| crystal | space group | system | method | remark | result |
|---|---|---|---|---|---|
| BaSnO3 | R-3 | (0001) surface plane | an ML model of the study of adsorption in HSE06+D4 (starting from r2SCAN's structures) | - | H adsorption energy (HSE06+D4) 1.03 eV |
| Mn3Al on top of a-SiO2 | - | - | ML-DFT (r2SCAN) | a learned potential made the glass; this method failed a lab check | effective workfunction Φ_eff 4.09 eV |